Machine-learning estimates, not calculations

compound, functional, remark, work of separation [J/m²]
Er(0001) (P6_3/mmc) grown on NbB2(10-11) (P6/mmm), surrogate r2SCAN+rVV10, -, 3.47
Ta5Si3(110) (I4/mcm) grown on IrAs3(110) (Im-3), surrogate r2SCAN+rVV10, this method failed a lab check: work of separation, 3.82
Pd(100) (Fm-3m) grown on IrGe(011) (Pnma), surrogate r2SCAN+rVV10, -, 3.23
W(110) on YB-ended YB2(11−21) (aluminium diboride structure), surrogate r2SCAN+rVV10, "this method has passed no lab check, and failed one on pairs that react", 4.48
ScPd3(111) (Pm-3m) grown on CaCO3(10-14) (R-3c), surrogate r2SCAN+rVV10, this method failed a lab check: work of separation, 0.99
HfMo2(111) (Fd-3m) grown on MgPSe3(0001) (R-3), surrogate r2SCAN+rVV10, this method failed a lab check: work of separation, 3.06
ScAs(100) (Fm-3m) grown on RuS2(100) (Pa-3), surrogate r2SCAN+rVV10, this method failed a lab check: work of separation, 1.67
NbSe2(0001) (P6_3/mmc) grown on RbLuSe2(10-14) (R-3m), surrogate r2SCAN+rVV10, this method failed a lab check: work of separation, 0.43
Zr3AlN(021) (Cmcm) grown on TbZn(110) (Pm-3m), surrogate r2SCAN+rVV10, -, 2.66
TaB2(0001) (P6/mmm) grown on TiB(101) (Pnma), surrogate r2SCAN+rVV10, -, 5.86
CeO2(110) (Fm-3m) grown on NdAlO3(10-14) (R-3c), surrogate r2SCAN+rVV10, -, 1.69
Nb5B6(010) (Cmmm) grown on Ni5Ge3(100) (C2), surrogate r2SCAN+rVV10, -, 4.93
P4/mmm NbIr(101) on R3m GeTe(11-20), surrogate r2SCAN+rVV10, this method failed a lab check: work of separation, 2.06
PbZrO3(001) (Pbam) grown on BaWO4(001) (I4_1/a), surrogate r2SCAN+rVV10, -, 1.45
Fm-3m Co2MnSn(111) on Pm-3m ErMg(110), surrogate r2SCAN+rVV10, -, 3.64
Fm-3m Pt(110) on Pnma Mg2SiO4(010), surrogate r2SCAN+rVV10, this method failed a lab check: work of separation, 1.52
Nb3Au(110) (Pm-3n) grown on Ho2O3(110) (Ia-3), surrogate r2SCAN+rVV10, this method failed a lab check: work of separation, 2.57
R-3c Zr3O(0001) on R-3 CaSnO3(0001), surrogate r2SCAN+rVV10, this method failed a lab check: work of separation, 2.23
Cmcm ScSi(010) on P-6m2 WN(10-10), surrogate r2SCAN+rVV10, -, 2.35
NbC(100) (Fm-3m) grown on YZn(100) (Pm-3m), surrogate r2SCAN+rVV10, -, 2.64
I-42d MgGeP2(001) on Pm-3m TlBr(100), surrogate r2SCAN+rVV10, -, 0.42
Cu(110) (Fm-3m) grown on YScO3(110) (Pnma), surrogate r2SCAN+rVV10, this method failed a lab check: work of separation, 1.18
HfTe2(0001) (P-3m1) grown on Re(0001) (P6_3/mmc), surrogate r2SCAN+rVV10, -, 1.25
NbIr(101) (P4/mmm) grown on Si3N4(10-10) (P6_3/m), surrogate r2SCAN+rVV10, this method failed a lab check: work of separation, 3.22